# Properties predicted by machine learning (not calculations)

When HfSc7B16 (space group P6/mmm, #191) is calculated with ML-DFT (r2SCAN), the predicted band gap is 0.00 eV.

We ran ML-HSE06+SOC on Zn0.375Cd0.625Se/AlAs0.625P0.375 on In0.625Ga0.375P(110) (remark: this method failed a lab check) and found that its valence band step from AlAs0.625P0.375 to Zn0.375Cd0.625Se is -0.21 eV.

When Bi2Tl3AlK2F16 (space group P31c, #159) is calculated with ML-DFT (r2SCAN), the effective mass (holes) is 6.1 m₀.

We ran an ML model of a dielectric-dependent hybrid+SOC on Sr0.5Pb0.5TiO3/YInO3 on SrTiO3(001) (remark: this method failed a lab check) and found that its valence band step from YInO3 to Sr0.5Pb0.5TiO3 is 0.93 eV.

When Hf3Au2 (space group P6322) is calculated with ML-DFT (r2SCAN), the ΔHf is -0.40 eV atom⁻¹.

We ran ML-HSE06+SOC on the InAs/In0.0625Ga0.9375As0.0625Sb0.9375 interface, coherently strained to (001)-oriented In0.125Ga0.875Sb (remark: this method failed a lab check) and found that its conduction band step from InAs to In0.0625Ga0.9375As0.0625Sb0.9375 is 0.71 eV.

When amorphous Hf61Si14Ta14Ge11 oxide is calculated with ML-r2SCAN with HSE06's shift (remark: a learned potential made the glass; this method failed a lab check), the predicted optical band gap (Tauc) is 5.20 eV.

We ran ML-r2SCAN+D4 on TmAsO3 (space group P-1, #2) (remark: without LO-TO splitting) and found that its highest-frequency Γ mode without LO–TO splitting is 796 1/cm.

When Tl5NpO6 (space group Cc) is calculated with ML-hybrid DFT (HSE06), the optical dielectric constant is 5.74.

When the AuIn2 (111)–BiOBr monolayer interface is calculated with ML-r2SCAN+rVV10 with HSE06 band edges (remark: this method failed a lab check), the Schottky barrier height for electrons is -0.41 eV.

We ran ML-r2SCAN+U on FeMn2LiO4 (space group Ama2, #40) and found that its shear modulus μ is 35.7 GPa.

When CrBeP (space group P-62m) is calculated with ML-DFT (r2SCAN), the free-carrier plasma frequency is 1.98 eV.